Predictions of a model fitted to DFT for real and hypothetical materials:

With ML-r²SCAN+rVV10, we obtain for SrCaTh2As4 (Pbca, #61) an energy separation between the two highest valence bands of 0.000 eV.

With ML-r²SCAN+rVV10, we obtain for C10H8Cl2O4 (P-1, #2) an energy separation between the two highest valence bands of 0.149 eV.

Calculations on LaScF6 (Fm-3m, #225) with ML-r2SCAN meta-GGA yield an energy separation between the two highest valence bands of 0.001 eV.

With ML-r²SCAN+rVV10, we obtain for PtC2W4O16 (Cc, #9) an energy separation between the two highest valence bands of 0.014 eV.

Calculations on Li2ZrTeO6 (Fm-3m, #225) with ML-r2SCAN meta-GGA yield an energy separation between the two highest valence bands of 0.000 eV.

Calculations on InPbBr3 (Imm2, #44) with ML-r²SCAN+rVV10 yield an energy separation between the two highest valence bands of 0.834 eV.

With ML-r²SCAN+rVV10, we obtain for GeP (C2/m, #12) an energy separation between the two highest valence bands of 0.546 eV.

With ML-r²SCAN+rVV10, we obtain for C6H15ClN2Se (P-1, #2) an energy separation between the two highest valence bands of 0.018 eV.